an ML model of a dielectric-dependent hybrid + SOC gives LaAl0.25Ga0.75O3/BiAlO3 on LaAlO3(001) (remark: this method failed a lab check) a valence band step from the second layer to the first layer of -0.9 eV.
ML-r²SCAN gives BO4V [Cmcm, #63] an average LTC at 300 K excluding isotope scattering, from r2SCAN Boltzmann transport calculations of 21 W/mK.
ML-r²SCAN gives Al8BaCr2Cu9Fe2 [P3m1, #156] a ρ(300 K) of 43 μΩ-cm.
ML-r2SCAN+rVV10 gives Ta(110) on TiO2-ended SrTiO3(001) (cubic perovskite structure) (remark: this method failed a lab check) a reversible work per unit area to separate the interface into two free surfaces of 2.8 J/m2.
ML-r2SCAN+rVV10 gives amorphous Cu65Si29Ca6 oxide (remark: a learned potential made the glass) an elastic modulus of 70 GPa.
ML-r²SCAN gives amorphous scandium silicon oxynitride (Si/(Sc+Si) = 0.49, N/(N+O) = 0.23) (remark: a learned potential made the glass) a per-atom formation energy of -2.8 eV per atom.
ML-r²SCAN predicts that Co5GeSc2 [Pbam, #55] has a plasma frequency ω_p of 2.1 eV.
ML-r²SCAN predicts that NaPd6Sn4 [P-6m2, #187] has a bulk modulus B of 114 GPa.
an ML model of a dielectric-dependent hybrid + SOC gives BaSnO3/LaAl0.5In0.5O3 on a (001) HoInO3 substrate (remark: this method failed a lab check) a valence band step from the second layer to the first layer of -0.5 eV.
ML-r²SCAN gives a dilute In impurity in Ti [P6_3/mmc, #194] an enthalpy of solution from the pure element of -0.6 eV.
ML-r2SCAN+rVV10 with HSE06 band edges gives monolayer MoSe2 supported on Pd(110) (remark: this method failed a lab check) an n-type Schottky barrier height of 1.0 eV.
ML-r²SCAN gives an amorphous SiO2/HfO2 stack with an oxide layer whose cations are 75% aluminum and 25% titanium (remark: a learned potential made the glass; this method failed a lab check; the HfO2 is largely crystalline) a gate threshold voltage shift of 0.17 V.
ML-r²SCAN predicts that a dilute Be solute in Ta [Im-3m] has an enthalpy of solution from the pure element of 0.4 eV.
ML-GGA-PBEsol predicts that LaRu6Sn6 [P6/mmm] has a ρ(300 K) of 61 μΩ-cm.
ML-r²SCAN gives BaFe2GeSe6 [C2/c, #15] a r2SCAN electronic dielectric constant of 7.9.
ML-r2SCAN+rVV10 with HSE06 band edges gives monolayer WS2 supported on Ru(11-20) (remark: this method failed a lab check) an n-type Schottky barrier height of 0.9 eV.
ML-r2SCAN+rVV10 on a learned potential's paths predicts that Sb diffusion via vacancies in Sb2Te [P-3m1, #164] (path: the easiest) has a diffusion barrier of 1.1 eV.
ML-r²SCAN gives a V2Ga5 contact on N-terminated diamond(100) an interfacial energy γ of 3.0 J/m2.
ML-DD-RSH-CAM gives the Cl vacancy in AlClO [R-3, #148] (remark: further charges may be stable) an ε(0/−1) − E_v of 7.4 eV.
ML-HSE06 + SOC predicts that In0.3125Ga0.6875As0.5Sb0.5/In0.875Ga0.125As0.375P0.625 on InP(001) (remark: this method failed a lab check) has a valence band step from the second layer to the first layer of 0.7 eV.
an ML model of a dielectric-dependent hybrid + SOC gives BaSnO3/Ba0.5Sr0.5Hf0.25Ti0.75O3 on SrTiO3(001) (remark: this method failed a lab check) a conduction band step from the first layer to the second layer of 0.5 eV.
ML-r2SCAN+rVV10 with HSE06 band edges gives P-6m2 InSe(0001) on P63/mmc InSe(0001) a valence band step from the substrate to the film of 0.1 eV.
ML-r²SCAN gives Pd4SiZn3 [I4/mmm, #139] a bulk modulus B of 166 GPa.
ML-HSE06 gives Mg11N13NbSc4 [P2/m, #10] a high-frequency relative permittivity of 6.2.